monoclinic La$_{4}$Sb$_{2}$PSe (P2/m, No. 10) was studied in ML-r²SCAN, where its intrinsic resistivity at 300 K equals 28.2 μΩ·cm.

Within ML-r²SCAN on a learned potential's paths, Cu$_{i}$ diffusion in rhombohedral CuYGaO$_{4}$ (R3m, No. 160) (ion charge: 2, path: the easiest) is found to have a migration energy of 0.43 eV.

Within ML-r²SCAN, Nb3Co4Be7B (Fm-3m) is found to have a shear modulus of 122 GPa.

Within ML-r²SCAN with HSE06 band edges, the GaN(000-1)/V$_{3}$Ir interface (remark: this method failed a lab check) is found to have an n-SBH of 1.08 eV.